Approximate values: calculated results with some random noise added.

What does approximate HSE give for the complex binding energy for B_Si[+1] + C_Si[0] -> (B_Si–C_Si)[+1] (> 0 is attractive) of a defect pair of a C-on-Si antisite and a B-on-Si substitution (CSi–BSi) in beta-SiC? about 0.6 eV.
Modelling the Ge₀.₇Al₀.₃O₁.₈₅/4H-SiC heterojunction (remark: a learned potential made the glass) with approximate r2SCAN with hybrid band edges, one finds that the VBM of 4H-SiC relative to Ge₀.₇Al₀.₃O₁.₈₅ is about 3.80 eV.
Approximate HSE puts the migration barrier within the (0 0 1) plane for diffusion of interstitial Si in wurtzite AlN (P6₃mc, q = 0) at 0.6 eV.
For reference, the approximate r²SCAN relative energy (N-site substitution in the 6th GaN atomic layer vs. main interfacial site) for interfacial N-site O in the Al₀.₂₅Ga₀.₇₅N/GaN(0001) heterostructure (2.85×10¹⁴ per cm²) is -0.04 eV.
The entry for a defect pair of interstitial H and interstitial H (Hᵢ–Hᵢ) in InGaZnO₄ (P2/m, an ordered alloy) records the approximate HSE complex binding energy for neutral defects (> 0 is attractive) as -0.25 eV.
Approximate HSE06 + SOC | a Ge₁₋ₓSnₓ (x = 0.0625)/ZnₓMg₁₋ₓS (x = 0.4375) heterostructure (substrate: GaAs(110)) (remark: this method failed a lab check: barrier for electrons) | CBM of Zn₀.₄₃₇₅Mg₀.₅₆₂₅S relative to Ge₀.₉₃₇₅Sn₀.₀₆₂₅ | 0.14 eV
The approximate HSE ΔE_seg (bulk Ge → interface) for Na_i at the Ge/Si(111) heterointerface (1.95×10¹⁴ per cm²) is 0.04 eV.
The approximate r2SCAN+rVV10 interfacial work of separation for Cmcm SnSe(111) on Pca21 HfO2(110) is 0.83 J/m2.
The value we adopt for the approximate r2SCAN+rVV10 with HSE06 band edges hole injection barrier of Im-3m Nb(100) on Pca21 ZrO2(100) (remark: this method failed a lab check: a barrier's change between two metals on one substrate) is 3.8 eV.
According to approximate HSE06 (Ansatz, on a learned potential's structure, coarse mesh), the ΔE_seg per defect for the Ru (112̄2) grain boundary with C segregated to interstitial sites 2 and 3 equals -1.1 eV.
For the transition level (+2/0) above E_v of a defect pair of interstitial H and a F-on-O substitution (Hᵢ–F_O) in α-BeO, approximate PBE0 yields about 4.78 eV.
